Learned estimates of DFT results (not calculations):

ML-HSE06 with spin-orbit coupling where it matters, over all directions gives Sr₉Sn₂PbS₁₂ (P2₁) a mean electron effective mass of 0.6 m_e.

ML-r²SCAN gives Ba₇PdAu₄ (Cm) a formation energy of -0.6 eV/atom.

ML-r²SCAN and r²SCAN+rVV10 gives SrSc₂Se₄ (Pnma) an electronic permittivity of 7.4.

ML-r²SCAN, without spin-orbit coupling, over all directions gives Ba₄HfMg₆O₁₂ (Ama2) a mean electron effective mass of 0.6 m_e.

ML-r²SCAN gives Li₅TlO₄ (Pmmn) (for T = 300 K) an isotopically pure lattice thermal conductivity of 4 W/(m K).

ML-r²SCAN+rVV10 gives Rb₂CaCdP₂ (Ibam) a mean electron effective mass of 0.24 m_e.

ML-r²SCAN+rVV10 gives a TiCu₄WO₇(010) slab (Pca2₁) an ionization energy of 5.3 eV.

ML-r²SCAN gives V₆Co₂Ir₃Pd₇ (P2/m) a formation energy of -0.3 eV/atom.